Estimated by a model fitted to DFT

Calculations on cubic BP(100)/cubic LiBr(100) with ML-r2SCAN+rVV10 yield an interface separation energy of 0.41 J/m^2.

Calculations on hexagonal Zr(0001)/hexagonal Ru2B3(10-10) with ML-r2SCAN+rVV10 yield an interface separation energy of 5.39 J/m^2.

With ML-r2SCAN+rVV10, we obtain for fcc Rh(111)/cubic Rb2TeCl6(111) (remark: this method failed a lab check: work of separation) an interface separation energy of 0.59 J/m^2.

With ML-r2SCAN+rVV10, we obtain for Fm-3m ZrC(100) on P63/m Ti3Se4(10-10) an interface separation energy of 1.52 J/m^2.

Calculations on hexagonal AlB2(10-12)/Mn5Si3-type Y5Si3(10-10) with ML-r2SCAN+rVV10 yield an interface separation energy of 2.76 J/m^2.

With ML-r2SCAN+rVV10, we obtain for P-4m2 HgCdTe2(100) [zincblende (110)] on Pnma SrSnO3(001) an interface separation energy of 0.72 J/m^2.

Calculations on P63/mmc Ru(0001) on Pm-3m YbHg(110) with ML-r2SCAN+rVV10 yield an interface separation energy of 3.06 J/m^2.

With ML-r2SCAN+rVV10, we obtain for fcc Pt(100)/cubic CuI(100) (remark: this method failed a lab check: work of separation) an interface separation energy of 1.36 J/m^2.

With ML-r2SCAN+rVV10, we obtain for orthorhombic ScGe2(021)/tetragonal Sn(110) an interface separation energy of 1.41 J/m^2.

With ML-r2SCAN+rVV10, we obtain for cubic YbHg(111)/cubic Ir3Ge7(110) an interface separation energy of 2.2 J/m^2.

Calculations on bcc W(110)/trigonal SrMg2As2(10-11) with ML-r2SCAN+rVV10 (remark: this method failed a lab check: work of separation) yield an interface separation energy of 1.49 J/m^2.

Calculations on hexagonal Dy(0001)/hexagonal CdSe(10-10) with ML-r2SCAN+rVV10 (remark: this method failed a lab check: work of separation) yield an interface separation energy of 1.74 J/m^2.

Calculations on Fd-3m LaRh2(110) on Fd-3m ZrW2(110) with ML-r2SCAN+rVV10 yield an interface separation energy of 5.04 J/m^2.

With ML-r2SCAN+rVV10, we obtain for bcc V(110)/tetragonal SnO2(110) (remark: this method failed a lab check: work of separation) an interface separation energy of 4.15 J/m^2.

Calculations on Im-3m Ir3Ge7(110) on Fm-3m Co(100) with ML-r2SCAN+rVV10 yield an interface separation energy of 3.38 J/m^2.

Calculations on hexagonal Zr3Al3C5(0001)/rhombohedral ZnGeO3(0001) with ML-r2SCAN+rVV10 (remark: this method failed a lab check: work of separation) yield an interface separation energy of 1.76 J/m^2.

With ML-r2SCAN+rVV10, we obtain for orthorhombic AlInN2(100) [wurtzite (11-20)]/tetragonal Sr3Ti2O7(001) an interface separation energy of 2.41 J/m^2.

Calculations on hexagonal YGa2(10-11)/tetragonal FePt(100) with ML-r2SCAN+rVV10 yield an interface separation energy of 3.31 J/m^2.

With ML-r2SCAN+rVV10, we obtain for hexagonal TiSe(10-10)/cubic AuZn(110) an interface separation energy of 1.03 J/m^2.

Calculations on C15 HfMo2(100)/tetragonal Cs2HgO2(001) with ML-r2SCAN+rVV10 (remark: this method failed a lab check: work of separation) yield an interface separation energy of 1.41 J/m^2.

With ML-r2SCAN+rVV10, we obtain for cubic KCl(100)/chalcopyrite-type CuPN2(101) an interface separation energy of 0.91 J/m^2.

Calculations on Bi(0001) on a Pt-terminated PtCoO2(0001) substrate with ML-r2SCAN+rVV10 (remark: this method has passed no lab check, and failed one on pairs that react) yield a work of interfacial separation per unit area of 2.77 J/m^2.

Calculations on I4/mmm BaO2(110) on P42/mnm SnO2(110) with ML-r2SCAN+rVV10 yield an interface separation energy of 0.87 J/m^2.

With ML-r2SCAN+rVV10, we obtain for α-BiTaO4(010)/hexagonal ZnO(10-10) an interface separation energy of 0.83 J/m^2.